According to ML-HSE06+SOC, the junction between In$_{0.375}$Ga$_{0.625}$P$_{0.5}$Sb$_{0.5}$ and InP grown on AlSb(110) (remark: this method failed a lab check) has a valence band offset E$_{v}$(In$_{0.375}$Ga$_{0.625}$P$_{0.5}$Sb$_{0.5}$) − E$_{v}$(InP) of 0.5 eV.

According to ML-DFT-HSE06, TaNbO$_{2}$N$_{2}$(110) [C2/m] (from the bulk band edges) has an ionization potential of 7.2 eV.